Predictions of a model fitted to DFT for possibly hypothetical materials:

Calculations on C23H22BrN3O3 in P-4 with ML-DFT-r2SCAN yield an effective mass of holes in the c direction of 12 m_0.
Calculations on K3PO3Se in R3c with ML-DFT-r2SCAN yield an effective mass of holes in the c direction of 16 m_0.
Calculations on DyOCl in P4/nmm with ML-DFT-r2SCAN yield an effective mass of holes in the c direction of 2.5 m_0.
Calculations on Mg5BaN4 in Pmmn with ML-DFT-r2SCAN yield an effective mass of holes in the c direction of 2.4 m_0.
With ML-DFT-r2SCAN, we obtain for Sr3ZnO4 in Cmmm an effective mass of holes in the c direction of 2.0 m_0.
With ML-r2SCAN+rVV10, we obtain for Ba3TaS5 in Pnma an effective mass of holes in the c direction of 6 m_0.
With ML-r2SCAN+U, we obtain for CsKMnO3 in Cmcm an effective mass of holes in the c direction of 1.6 m_0.
Calculations on Ba3ZnP2O9 in P-3m1 with ML-DFT-r2SCAN yield an effective mass of holes in the c direction of 4 m_0.
With ML-DFT-r2SCAN, we obtain for Ba3Ca8Si4Sn2Te10 in Pc an effective mass of holes in the c direction of 1.0 m_0.
Calculations on YOCl in P4/nmm with ML-DFT-r2SCAN yield an effective mass of holes in the c direction of 2.6 m_0.
Calculations on Mn3V6Cr2AuO24 in Ibam with ML-r2SCAN+U yield an effective mass of holes in the c direction of 7 m_0.
With ML-DFT-r2SCAN, we obtain for SrAs2O6 in Cmc21 an effective mass of holes in the c direction of 4 m_0.